- Ni(111) bonded to RuB2(210): ML-r2SCAN+rVV10 (remark: this method failed a lab check) ideal work of separation (W_sep) 3.92 J/m^2
- orthorhombic Y2PtSe(021) surface [Cmcm]: ML-DFT-r2SCAN electron work function 3.18 eV
- trigonal HgAlTeBr [P3m1]: ML-r2SCAN+rVV10 effective hole mass 0.62 m_0
- Ru2Si on β-Ga2O3(-201): ML-DFT-r2SCAN interfacial energy 1.40 J/m^2
- monoclinic YHf2O5Cl(100) surface [P21/c]: ML-r2SCAN+rVV10 VBM depth below vacuum 7.90 eV
- cubic Rh2TiSc [Fm-3m], neutral missing Sc atom (v_Sc), Sc-rich conditions: ML-DFT-r2SCAN formation energy 2.54 eV
- rhombohedral AlZr2Se6 [R-3m]: ML-r2SCAN+rVV10 ħω_p 2.15 eV
- orthorhombic Sc6Cu5Ag(110) surface [Cmmm]: ML-DFT-PBEsol electron work function 3.36 eV
- Li8N2Po [I41md]: ML-DFT-r2SCAN CBM effective mass 0.39 m_0
- P63/mmc Tm(0001) on I-42d CuInS2(101): ML-r2SCAN+rVV10 (remark: this method failed a lab check) separation work 3.15 J/m^2
- cubic TlFe4SnSb12P4(111) surface [Im-3]: ML-DFT-r2SCAN electron work function 4.50 eV
- rhombohedral Y12Ga3Pd6RuRh2 [R3m]: ML-DFT-r2SCAN estimated VBM–CBM gap 0.00 eV